Task: estimate the ML-r2SCAN meta-GGA result for SnPt₂SrSb in P4/nmm, No. 129.
Answer: lowest plasmon energy 13.0 eV

Q: What does ML-r2SCAN meta-GGA give for Cu₄Ba₃Sb₄ in C2/m, No. 12?
A: The lowest plasmon energy is 11.6 eV.

Q: What does ML-r2SCAN meta-GGA give for RhAg2Ga7 in Cmmm?
A: The lowest plasmon energy is 13.6 eV.

Q: What does ML-r2SCAN meta-GGA give for Ga₆CuIrBa₂ in R3̄m, No. 166?
A: The lowest plasmon energy is 12.1 eV.

Q: What does ML-r2SCAN meta-GGA give for Sc5FeLa4 in P4/mmm?
A: The lowest plasmon energy is 11.1 eV.

Q: What does ML-r2SCAN meta-GGA give for Co₈W₃Ta in Immm, No. 71?
A: The lowest plasmon energy is 18.3 eV.

Task: estimate the ML-r2SCAN meta-GGA result for InZn₅Sc₄ in P4/mmm, No. 123.
Answer: lowest plasmon energy 13.3 eV

Q: What does ML-r2SCAN meta-GGA give for LaAg5Si7 in Imm2?
A: The lowest plasmon energy is 14.4 eV.